Estimated by a model fitted to DFT

According to estimated r²SCAN+rVV10, an Im3̄m Ir₃Ge₇(100)/P6₃/mmc SrAgP(101̄0) stack (remark: this method failed a lab check: work of separation) has a work of separation of 1.62 J/m².
At the estimated r²SCAN+rVV10 level, P4/mmm CoPt(101) on P21/m TaS3(10-2) shows a work of separation of 1.15 J/m².
According to estimated r²SCAN+rVV10, a Fd3̄m YRh₂(110)/I4₁md NbAs(001) stack has a work of separation of 4.18 J/m².
According to estimated r²SCAN+rVV10, a P3̄m1 Co₂AlSi₂(0001)/Pm3̄m YPt₃(111) stack has a work of separation of 3.22 J/m².
At the estimated r²SCAN+rVV10 level, a Fm3̄m PbS(100)/R3c BiAlO₃(112̄0) stack shows a work of separation of 0.73 J/m².
According to estimated r²SCAN+rVV10, a F4̄3m InP(110)/P6₃/mmc CaIn₂P₂(101̄0) stack has a work of separation of 0.89 J/m².
At the estimated r²SCAN+rVV10 level, Pb(111) on top of C49-type TiSi₂(010) (remark: this method has passed no lab check, and failed one on pairs that react) shows a work of separation of 1.34 J/m².
According to estimated r²SCAN+rVV10, Zr(0001) on top of Ti₂N(101) (remark: this method has passed no lab check, and failed one on pairs that react) has a work of separation of 3.73 J/m².
According to estimated r²SCAN+rVV10, a Pm3̄n V₃Ge(100)/Pnma NiSi(001) stack has a work of separation of 3.49 J/m².
At the estimated r²SCAN+rVV10 level, a P6₃/mmc Tm(0001)/P2₁3 CoSi(110) stack shows a work of separation of 3.87 J/m².
At the estimated r²SCAN+rVV10 level, a Fm3̄m La(100)/Pmc2₁ AlGaN₂(010) [wurtzite (10-10)] stack (remark: this method failed a lab check: work of separation) shows a work of separation of 2.53 J/m².
At the estimated r²SCAN+rVV10 level, a P6₃/mcm Y₅Ge₃(101̄0)/P4₂/mnm MoO₂(100) stack shows a work of separation of 2.96 J/m².
According to estimated r²SCAN+rVV10, a Cmcm LaRh(001)/Fm3̄m SrSe(100) stack (remark: this method failed a lab check: work of separation) has a work of separation of 0.79 J/m².
At the estimated r²SCAN+rVV10 level, Ir(111) on top of AlF₃(112̄0) (remark: this method failed a lab check: a work of adhesion's change between two substrates) shows a work of separation of 0.3 J/m².
At the estimated r²SCAN+rVV10 level, Fm-3m Cu(100) on F-43m BN(110) (remark: this method failed a lab check: work of separation) shows a work of separation of 1.45 J/m².
At the estimated r²SCAN+rVV10 level, a P6₃/mcm Zr₅Al₃C(101̄0)/Fd3̄m Ge(110) stack (remark: this method failed a lab check: work of separation) shows a work of separation of 2.63 J/m².
According to estimated r²SCAN+rVV10, a Pm3̄m TmMg(100)/Fm3̄m ThN(100) stack has a work of separation of 2.63 J/m².
According to estimated r²SCAN+rVV10, Zr(0001) on top of CaWO₄(001) (remark: this method failed a lab check: a work of adhesion's change between two substrates) has a work of separation of 2.16 J/m².
At the estimated r²SCAN+rVV10 level, a Pm3̄m PrMg(100)/Fdd2 Y₃Ge₅(001) stack shows a work of separation of 2.18 J/m².
At the estimated r²SCAN+rVV10 level, Ru(0001) on top of NaTaO₃(120) (remark: this method failed a lab check: a work of adhesion's change between two substrates) shows a work of separation of 1.16 J/m².
At the estimated r²SCAN+rVV10 level, a Pm3̄m TmIn₃(110)/Fm3̄m SnF₃(100) stack (remark: this method failed a lab check: work of separation) shows a work of separation of 1.9 J/m².
According to estimated r²SCAN+rVV10, a Fm3̄m LaSe(100)/R3̄m SrSn₂As₂(0001) stack has a work of separation of 0.72 J/m².
According to estimated r²SCAN+rVV10, a Pm3̄m CuAu₃(100)/P6₃/mmc C(0001) stack has a work of separation of 0.45 J/m².
At the estimated r²SCAN+rVV10 level, Ba(110) on top of Ta₂O₅(110) (remark: this method failed a lab check: a work of adhesion's change between two substrates) shows a work of separation of 1.74 J/m².
According to estimated r²SCAN+rVV10, a P6₃/mmc Nb₂GaC(0001)/R3̄c TeO₃(0001) stack (remark: this method failed a lab check: work of separation) has a work of separation of 7.02 J/m².
According to estimated r²SCAN+rVV10, I41/a CaZnF4(112) on P21/c LaVO4(001) has a work of separation of 1.21 J/m².
According to estimated r²SCAN+rVV10, a P6/mmm HfB₂(112̄0)/P4/nmm Ba₂OTe(001) stack (remark: this method failed a lab check: work of separation) has a work of separation of 0.99 J/m².
At the estimated r²SCAN+rVV10 level, a R3̄m RbSmO₂(0001)/R3̄c Al₂O₃(0001) stack shows a work of separation of 0.8 J/m².
At the estimated r²SCAN+rVV10 level, a P6₃/mmc VP(101̄0)/P6̄2m Pt₂Ge(101̄0) stack shows a work of separation of 2.66 J/m².
At the estimated r²SCAN+rVV10 level, a R3̄c Ni₃C(101̄4)/Pm3̄m YbHg(100) stack shows a work of separation of 3.5 J/m².
At the estimated r²SCAN+rVV10 level, P42/m PdS(110) on Fm-3m Ar(100) shows a work of separation of 0.14 J/m².
According to estimated r²SCAN+rVV10, an I4/mcm Pt₃Ge(112)/Cmc2₁ Sr₂Nb₂O₇(010) stack (remark: this method failed a lab check: work of separation) has a work of separation of 0.91 J/m².